Estimated by a model fitted to DFT

## Pnma IrGe(011) on I41md NbAs(001)
ML-predicted r²SCAN+rVV10 results
work of separation: 4.1 J/m²

## hexagonal Ru(0001) grown on cubic Al(100)
ML-predicted r²SCAN+rVV10 results
work of separation: 4.7 J/m²

## cubic Au(110) grown on cubic Nb(111)
ML-predicted r²SCAN+rVV10 results
work of separation: 4.2 J/m²

## tetragonal NbP(001) grown on cubic YZn(100)
ML-predicted r²SCAN+rVV10 results
work of separation: 3.5 J/m²

## cubic NdPt2(110) grown on orthorhombic SrSn(111)
ML-predicted r²SCAN+rVV10 results
work of separation: 2 J/m²

## cubic ScPt3(100) grown on orthorhombic AgCu2PS4(010)
ML-predicted r²SCAN+rVV10 results
remark: this method failed a lab check: work of separation
work of separation: 1.8 J/m²

## orthorhombic YGe3(010) grown on cubic BP(100)
ML-predicted r²SCAN+rVV10 results
remark: this method failed a lab check: work of separation
work of separation: 2.4 J/m²

## orthorhombic YGe(010) grown on cubic ZrIr3(110)
ML-predicted r²SCAN+rVV10 results
work of separation: 4.5 J/m²